Approximate values from a learned model for known or invented materials.

We ran ML-r2SCAN+rVV10 with HSE06 band edges on AgMg(110) on Al2O3(01−12) (corundum structure) and found that its Schottky barrier to the conduction band is 3.39 eV.
When amorphous Ta66Mo34 oxide is calculated with ML-r2SCAN with HSE06's shift (remark: a learned potential made the glass; this method failed a lab check), the predicted Tauc optical gap is 4.10 eV.